Source of all values: a machine-learned model estimating the named method's output, not calculations or measurements. Some random noise has been added.

With the ML-estimated r²SCAN functional, the energy of segregation (dopant at the optimal interface site minus dopant in the semiconductor) for a single Nb interstitial where a-Al0.6Nd0.4O1.5 meets Si (001) (remark: an idealized interface; a learned potential made the glass) works out to about -0.88 eV.
ML-estimated r²SCAN predicts the dopant segregation energy (positive if the dopant prefers the semiconductor interior to every interface site) for the Ru_i defect at the boundary between Si (110) and a film of Mg (hcp) (remark: an idealized interface) to be -1.8 eV.
Note on one Ru atom in an interstitial position at the interface between a-Sc2O3 and Si3Ge (001) (remark: an idealized interface; a learned potential made the glass): best-site segregation energy (interface minus semiconductor interior) with ML-estimated r²SCAN is -1.2 eV.
For Be on the Si sublattice at the interface between AuCu3 and Si (001) (remark: an idealized interface), we find the ML-estimated r²SCAN interfacial segregation energy (energy at the preferred interface site, taking the semiconductor interior as zero) to be -1.92 eV.
Within ML-estimated r²SCAN, the interface segregation energy (lowest-energy interface site minus semiconductor bulk site) for the Mg (hcp)/Si (110) heterointerface hosting the Cr interstitial (remark: an idealized interface) comes to -1.13 eV.
If ML-estimated r²SCAN is used for a-Tm0.9Zn0.1O1.45 on Ge (001) with the C-on-Ge substitution at the interface (remark: an idealized interface; a learned potential made the glass), the resulting segregation energy per atom (most stable interface position minus a position inside the semiconductor) is -0.8 eV.
For YTe (relaxed from COD 9008769) on SiGe (110) with the Mo interstitial at the interface (remark: an idealized interface), the interface segregation energy (lowest-energy interface site minus semiconductor bulk site) at the ML-estimated r²SCAN level of theory is -1.24 eV.
Modelling PtAl2 (relaxed from COD 9009032) on Si (110) with interstitial Ti at the interface (remark: an idealized interface) with ML-estimated r²SCAN, one finds that the interface segregation energy (referenced to the dopant inside the semiconductor, negative if the best interface site attracts it) is -2.6 eV.
For the Sn-on-Ge substitution at an interface site in the Pb/Ge (001) stack (remark: an idealized interface), we find the ML-estimated r²SCAN dopant segregation energy (positive if the dopant prefers the semiconductor interior to every interface site) to be -0.3 eV.
Based on ML-estimated r²SCAN, the solute segregation energy (energy with the dopant at its preferred interface site less that with it in the semiconductor) for the a-HfTiO4/Si (001) interface with the Ga-on-Si substitution (remark: an idealized interface; a learned potential made the glass) is estimated at about 0.1 eV.
The ML-estimated r²SCAN number for the best-site segregation energy (interface minus semiconductor interior) of an interface between Y (hcp) and SiGe (001) containing a single C atom replacing Si (remark: an idealized interface) is -0.43 eV.
